Formula; Symmetry; Case; Theory; Remark; Ionization potential (IP) [eV]
germanium carbide; R3m; (112̄0) surface plane; ML-r2SCAN+rVV10; -; 5.54
BeSb₂; C2/c; (111̄) surface plane; ML-DFT (r2SCAN); -; 4.62
BiF₈KSn₂; I4/mmm; (112) surface plane; ML-DFT (r2SCAN); -; 6.32
Sr3P2S8; P-3m1; (10-11) surface; ML-r2SCAN+rVV10; -; 5.53
BiHf₂Pt₃ScSn₂; Cm; (112̄) surface plane; ML-DFT (r2SCAN); -; 4.07
AgNaMoO4; P3m1; (11-20) surface; ML-DFT (r2SCAN); -; 6.21
C10H8Cu2N8; P21/c; (111) surface; ML-r2SCAN+rVV10; -; 5.51
Ca₄ErO₁₆Sc₇; C2/m; (010) surface plane; ML-r2SCAN+rVV10; 4f levels left out; 5.10
Fe2GeO5; P-1; (001) surface; ML-r2SCAN+U; -; 6.77
CaBaTaRuO6; P63mc; (10-10) surface; ML-DFT (r2SCAN); -; 3.05
CaLu₂O₄; Pnna; (100) surface plane; ML-DFT (r2SCAN); -; 4.28
Ca2AlSbO6; P21/m; (12-1) surface; ML-r2SCAN+rVV10; -; 6.24
S₂Sc₂Se; Fddd; (010) surface plane; ML-r2SCAN+rVV10; -; 5.73
manganese metasilicate clinopyroxene; -; (010) surface plane; ML-r2SCAN+U+rVV10; -; 5.86
Ga₂GeIn₂S₄Te; P1̄; (010) surface plane; ML-r2SCAN+rVV10; -; 5.44
MgZn3Se4; P-4m2; (114) surface; ML-r2SCAN+rVV10; -; 6.13